formula & symmetry & system & functional & remark & result \\
\hline
BeNb₁₅Co₃Ge & P4/mmm & - & ML-r2SCAN meta-GGA & - & worst-axis ρ_0λ 19.4 ×10⁻¹⁶ Ω m² \\
La₄Be₄PoTe₃S₁₀ & P-1 & - & ML-r2SCAN+rVV10 shifted to the HSE06 gap & - & E_onset (direct absorption, α = 10/μm) 2.09 eV \\
rhombohedral Ba₃As₂O₈(01-12) on cubic C(111) & - & - & ML-r2SCAN+rVV10 & - & interface dipole -1.79 eV \\
PrRuP₂ & P4/nmm & - & ML-r2SCAN meta-GGA & - & fraction of incident sunlight absorbed by an opaque specimen 46.6 % \\
yttrium tantalate & P2/c & Bi_Ta defect & ML-r2SCAN, against HSE06's band edges & - & deepest defect level measured from the nearest band edge 2.27 eV \\
gallium sesquisulfide & P6₁ & - & ML-r2SCAN+rVV10 and r2SCAN & - & energy-harvesting figure of merit FOM_max 0.19 GPa \\
PtAg₂Bi₆ & P-31m & - & ML-r2SCAN+rVV10 & - & reflectivity at 550 nm 70.1 % \\
ZrTiCuIn & Pma2 & - & ML-r2SCAN meta-GGA & - & current spin polarization -8 % \\
RbCuAsO4 & I-4 & - & ML-r2SCAN meta-GGA & - & m_h (∥ ab) 8.6 m_e \\
Zn5Te4S & Imm2 & F on Te's site, in the growth that favours it most & ML-r2SCAN+rVV10 with HSE06 band edges & further charges may be stable & E_f(q = +1, E_F = E_VBM) 0.60 eV \\
non-crystalline Co₈₂Hf₁₁B₇ (at.%) & - & - & ML-r2SCAN meta-GGA & a learned potential made the glass & average coordination number 12.3 \\
Zn₂₂Se₇₈ glass (at.%) & - & - & ML-r2SCAN+rVV10 & a learned potential made the glass & average coordination number 2.7 \\
Ba₂Hf₃Se₈ & C2/m & - & ML-r2SCAN+rVV10 & - & K 45 GPa \\
Rb3PO4 & P63 & - & ML-r2SCAN meta-GGA & - & largest electromechanical coupling k_t² 0.42 % \\
potassium titanyl arsenate & P-1 & - & ML-r2SCAN shifted to the HSE06 gap & - & refractive index at 589 nm 1.92 \\
Pd₅AlSb₃ & P6₃/mcm & - & ML-r2SCAN meta-GGA & - & reflectivity at 633 nm 62.8 % \\